{"compound": "thallium silver zirconium selenide (Tl₂Ag₂ZrSe₄)", "space_group": "No. 21", "system": "(010) face", "method": "ML-r2SCAN+rVV10", "valence band maximum below the vacuum level [eV]": 4.70}
{"compound": "Y₂CsAsTe₂(0001)", "space_group": "No. 164", "method": "ML-r²SCAN", "valence band maximum below the vacuum level [eV]": 1.30}
{"compound": "GaCr₄SeS₇(112)", "space_group": "No. 119", "method": "ML-r2SCAN+rVV10", "valence band maximum below the vacuum level [eV]": 5.69}
{"compound": "sodium calcium terbium oxide (Na₃Ca₂TbO₆)", "space_group": "No. 70", "system": "(010) face", "method": "ML-r²SCAN", "remark": "4f levels left out", "valence band maximum below the vacuum level [eV]": 4.03}
{"compound": "tin(IV) oxide(101)", "space_group": "No. 141", "method": "ML-r²SCAN", "valence band maximum below the vacuum level [eV]": 7.83}
{"compound": "lanthanum(III) fluoride(101)", "space_group": "No. 62", "method": "ML-r²SCAN", "valence band maximum below the vacuum level [eV]": 8.80}
{"compound": "Sb2S3", "space_group": "Pnma", "system": "(100) surface", "method": "ML-r2SCAN+rVV10", "valence band maximum below the vacuum level [eV]": 5.65}
{"compound": "ordered VI₂.₅Cl₀.₅(011)", "space_group": "No. 59", "method": "ML-r2SCAN+rVV10", "valence band maximum below the vacuum level [eV]": 6.07}
{"compound": "MgAgTlSiS₄(100)", "space_group": "No. 82", "method": "ML-r2SCAN+rVV10", "valence band maximum below the vacuum level [eV]": 6.00}
{"compound": "Cs3Ir2O6", "space_group": "R-3", "system": "(2-1-13) surface", "method": "ML-r²SCAN", "valence band maximum below the vacuum level [eV]": 2.86}
{"compound": "Pt₃Ga₄Ti₃Se₆S₁₂(112̄0)", "space_group": "No. 156", "method": "ML-r2SCAN+rVV10", "valence band maximum below the vacuum level [eV]": 5.70}
{"compound": "yttrium zirconium oxide (Y₃ZrO₆)", "space_group": "No. 11", "system": "(001) face", "method": "ML-r²SCAN", "valence band maximum below the vacuum level [eV]": 3.37}
{"compound": "cadmium germanium diarsenide(110)", "space_group": "No. 122", "method": "ML-r2SCAN+rVV10", "valence band maximum below the vacuum level [eV]": 5.21}
{"compound": "BaSrTiMn3F18", "space_group": "P1", "system": "(10-1) surface", "method": "ML-r2SCAN+U", "valence band maximum below the vacuum level [eV]": 7.95}
{"compound": "AlGaZnSiAs₄(301)", "space_group": "No. 82", "method": "ML-r²SCAN", "valence band maximum below the vacuum level [eV]": 5.32}
{"compound": "C₂SF₁₃Fe(100)", "space_group": "No. 14", "method": "ML-r2SCAN+rVV10", "valence band maximum below the vacuum level [eV]": 9.10}
{"compound": "thallium gold indium telluride (TlAu₂InTe₄)", "space_group": "No. 23", "system": "(010) face", "method": "ML-r²SCAN", "valence band maximum below the vacuum level [eV]": 5.52}
{"compound": "strontium scandium indium oxide (SrScInO₄)", "space_group": "No. 26", "system": "(110) face", "method": "ML-r²SCAN", "valence band maximum below the vacuum level [eV]": 5.22}
{"compound": "HgZr2Br4", "space_group": "C2/m", "system": "(131) surface", "method": "ML-r2SCAN+rVV10", "valence band maximum below the vacuum level [eV]": 4.51}
{"compound": "GdPt2P7F24", "space_group": "R3m", "system": "(11-20) surface", "method": "ML-r2SCAN+rVV10", "valence band maximum below the vacuum level [eV]": 6.72}
{"compound": "potassium magnesium telluride (K₂MgTe₂)", "space_group": "No. 72", "system": "(010) face", "method": "ML-r2SCAN+rVV10", "valence band maximum below the vacuum level [eV]": 4.25}
{"compound": "Ti15Sn4WO40", "space_group": "P1", "system": "(01-1) surface", "method": "ML-r2SCAN+rVV10", "valence band maximum below the vacuum level [eV]": 5.41}
{"compound": "iron(II) orthogermanate(011)", "space_group": "No. 70", "method": "ML-r²SCAN", "valence band maximum below the vacuum level [eV]": 4.26}
{"compound": "La₄BaSi₃O₁₃(0001)", "space_group": "No. 147", "method": "ML-r²SCAN", "valence band maximum below the vacuum level [eV]": 5.06}
{"compound": "cerium thorium hafnium oxide (CeTh₆HfO₁₆)", "space_group": "No. 216", "system": "(110) face", "method": "ML-r²SCAN", "valence band maximum below the vacuum level [eV]": 5.52}
{"compound": "sodium hexafluoroplatinate(IV)", "space_group": "No. 150", "system": "(112̄0) face", "method": "ML-r²SCAN", "valence band maximum below the vacuum level [eV]": 7.81}
{"compound": "calcium zirconium titanium oxide (Ca₅ZrTi₄O₁₅)", "space_group": "No. 166", "system": "(011̄2) face", "method": "ML-r²SCAN", "valence band maximum below the vacuum level [eV]": 5.89}
{"compound": "HYSn₈O₈(102)", "space_group": "No. 87", "method": "ML-r²SCAN", "valence band maximum below the vacuum level [eV]": 4.82}
{"compound": "Bi₄N₂Te₃(0001)", "space_group": "No. 164", "method": "ML-r2SCAN+D4", "valence band maximum below the vacuum level [eV]": 5.33}
{"compound": "copper(II) titanate(0001)", "space_group": "No. 148", "method": "ML-r²SCAN", "valence band maximum below the vacuum level [eV]": 5.87}
{"compound": "K2SnAs2", "space_group": "Ibam", "system": "(021) surface", "method": "ML-r2SCAN+rVV10", "valence band maximum below the vacuum level [eV]": 3.25}
{"compound": "Cs3BiSe3", "space_group": "P213", "system": "(100) surface", "method": "ML-r²SCAN", "valence band maximum below the vacuum level [eV]": 3.91}